Estimated by a model fitted to DFT

compound & method & remark & work of separation [J/m²] \\
\hline
cubic SnTe (110)/orthorhombic PrScO$_{3}$ (100) interface & surrogate r2SCAN+rVV10 & - & 0.65 \\
cubic NiAl (110)/hexagonal NbN (10-12) interface & surrogate r2SCAN+rVV10 & - & 3.33 \\
Pm-3m Ca3SnO(110) on P4/nmm LaCuOSe(102) & surrogate r2SCAN+rVV10 & - & 1.13 \\
Sr (111)/ε-TaN-type TaN (11−20) interface & surrogate r2SCAN+rVV10 & this method has passed no lab check, and failed one on pairs that react & 1.94 \\
cubic Rh (111)/cubic SrHg (111) interface & surrogate r2SCAN+rVV10 & - & 2.56 \\
P4/mbm Hf3Si2(100) on Pnnm Pd2B(101) & surrogate r2SCAN+rVV10 & - & 3.76 \\
TaN (11-20) [P-6m2]/tetragonal SnO$_{2}$ (110) interface & surrogate r2SCAN+rVV10 & this method failed a lab check: work of separation & 2.68 \\
hexagonal NbGe$_{2}$ (10-10)/trigonal SiO$_{2}$ (10-11) interface & surrogate r2SCAN+rVV10 & this method failed a lab check: work of separation & 2.22 \\
Pm-3m LaSn3(100) on Pm-3m Ti3AlC(100) & surrogate r2SCAN+rVV10 & - & 2.31 \\
Pm-3m MgAg(100) on Pna21 ZnGeN2(010) & surrogate r2SCAN+rVV10 & this method failed a lab check: work of separation & 2.06 \\
cubic Li (100)/orthorhombic CoB (001) interface & surrogate r2SCAN+rVV10 & - & 2.71 \\
orthorhombic Zr$_{3}$AlN (001)/hexagonal Zr (0001) interface & surrogate r2SCAN+rVV10 & - & 3.61 \\
tetragonal LuVO$_{4}$ (100)/tetragonal HfGeO$_{4}$ (103) interface & surrogate r2SCAN+rVV10 & - & 1.12 \\
P63/mmc Zr(0001) on Pm-3m SrTl(111) & surrogate r2SCAN+rVV10 & - & 2.17 \\
hexagonal Mg (0001)/cubic HfO$_{2}$ (111) interface & surrogate r2SCAN+rVV10 & this method failed a lab check: work of separation & 0.57 \\
hexagonal Ti (0001)/rhombohedral Al$_{6}$Ge$_{5}$ (10-11) interface & surrogate r2SCAN+rVV10 & this method failed a lab check: work of separation & 3.4 \\
trigonal ZrTe$_{2}$ (0001)/cubic SrMg (111) interface & surrogate r2SCAN+rVV10 & - & 1.23 \\
cubic ScSb (100)/cubic Li (110) interface & surrogate r2SCAN+rVV10 & - & 1.47 \\
I4/mmm WSi2(001) on I222 Ag2BaSnSe4(001) & surrogate r2SCAN+rVV10 & this method failed a lab check: work of separation & 1.16 \\
tetragonal LaOBr (001)/triclinic HfZrO$_{4}$ (001) [baddeleyite (001)] interface & surrogate r2SCAN+rVV10 & - & 0.27 \\
tetragonal SnO$_{2}$ (100)/cubic RbCl (110) interface & surrogate r2SCAN+rVV10 & - & 0.78 \\
tetragonal NbIr (100)/orthorhombic Mg$_{2}$SiO$_{4}$ (101) interface & surrogate r2SCAN+rVV10 & this method failed a lab check: work of separation & 2.17 \\
I-4 Zr3Te(100) on Pnma PtGe(001) & surrogate r2SCAN+rVV10 & - & 3.14 \\
hexagonal VP (10-10)/cubic Ca$_{4}$Al$_{6}$O$_{13}$ (100) interface & surrogate r2SCAN+rVV10 & this method failed a lab check: work of separation & 0.75 \\
cubic CdS (110)/orthorhombic BiInO$_{3}$ (100) interface & surrogate r2SCAN+rVV10 & - & 0.97 \\
cubic Ir (111)/cubic KMgH$_{3}$ (110) interface & surrogate r2SCAN+rVV10 & this method failed a lab check: work of separation & 2.09 \\
cubic NbIr$_{3}$ (100)/cubic CaF$_{2}$ (111) interface & surrogate r2SCAN+rVV10 & this method failed a lab check: work of separation & 0.8 \\
V (110)/CeO$_{2}$ (111) interface & surrogate r2SCAN+rVV10 & this method failed a lab check: a work of adhesion's change between two substrates & 3.47 \\
cubic InAs (111)A/cubic SrCl$_{2}$ (111) interface & surrogate r2SCAN+rVV10 & - & 0.26 \\
tetragonal CaHI (001)/cubic SrF$_{2}$ (110) interface & surrogate r2SCAN+rVV10 & - & 0.22 \\
Fm-3m Ca(100) on Pm-3m Rb3AuO(110) & surrogate r2SCAN+rVV10 & this method failed a lab check: work of separation & 1.42 \\
hexagonal SrPd$_{5}$ (0001)/cubic HfW$_{2}$ (111) interface & surrogate r2SCAN+rVV10 & - & 5.78 \\